Surrogate-model predictions

crystal; system; theory; binding energy for all-neutral constituents [eV]
zinc-blende GaAs; Lu_Ga substitutional defect and the Co interstitial on neighbouring sites; ML-predicted HSE06; 0.14